Properties predicted by machine learning for known or invented materials (not calculations).

compound  method  remark  Schottky barrier to the conduction band [eV]
Ti₃Au on a ZnO (0001) substrate  ML-r2SCAN with HSE06 band edges  this method failed a lab check  -0.7
VGe₂ on a GaN (0001) substrate  ML-r2SCAN with HSE06 band edges  this method failed a lab check  1.2
ScCu₂Ga on a GaAs (001) substrate  ML-r2SCAN with HSE06 band edges  this method failed a lab check  0.3
Mo₃Ge on a ZnO (0001̄) substrate  ML-r2SCAN with HSE06 band edges  this method failed a lab check  0.0
VRh₃ on a ZnO (0001̄) substrate  ML-r2SCAN with HSE06 band edges  this method failed a lab check  0.1
ScAg4 on diamond(110)  ML-r2SCAN with HSE06 band edges  this method failed a lab check  4.2
MoB on an AlGaN₂ (101̄0) substrate  ML-r2SCAN with HSE06 band edges  this method failed a lab check  1.8
V₂AlC on a diamond (001) substrate  ML-r2SCAN with HSE06 band edges  this method failed a lab check  3.9
Sc₂Sb on an AlGaN₂ (0001) substrate  ML-r2SCAN with HSE06 band edges  this method failed a lab check  0.9
LaCu₂ on a 3C-SiC (001) substrate  ML-r2SCAN with HSE06 band edges  this method failed a lab check  0.5
HfRh3 on diamond(001)  ML-r2SCAN with HSE06 band edges  this method failed a lab check  4.3
Mo on c-BN(110)  ML-r2SCAN with HSE06 band edges  this method failed a lab check  3.1
TaPd₂ on a 3C-SiC (001) substrate  ML-r2SCAN with HSE06 band edges  this method failed a lab check  0.7
TaNi₂Ga on a CdTe (110) substrate  ML-r2SCAN with HSE06 band edges  this method failed a lab check  0.1
Hf3Ge2 on 3C-SiC(110)  ML-r2SCAN with HSE06 band edges  this method failed a lab check  0.5
LaIr₂ on an AlGaN₂ (0001) substrate  ML-r2SCAN with HSE06 band edges  this method failed a lab check  1.2
TiFe₂Ga on an AlGaN₂ (0001) substrate  ML-r2SCAN with HSE06 band edges  this method failed a lab check  1.4
Re3B on AlGaN2(000-1)  ML-r2SCAN with HSE06 band edges  this method failed a lab check  1.5
PtSn₂ on a 6H-SiC (0001) substrate  ML-r2SCAN with HSE06 band edges  this method failed a lab check  1.3
HfSn on an AlGaN₂ (101̄0) substrate  ML-r2SCAN with HSE06 band edges  this method failed a lab check  1.3
LaZn4 on InAlP2(001)  ML-r2SCAN with HSE06 band edges  this method failed a lab check  0.8
Hf₂Pd on a CdTe (110) substrate  ML-r2SCAN with HSE06 band edges  this method failed a lab check  -0.1
Eu on an AlGaN₂ (0001) substrate  ML-r2SCAN with HSE06 band edges  this method failed a lab check  0.7
PtBi on AlGaN2(000-1)  ML-r2SCAN with HSE06 band edges  this method failed a lab check  3.0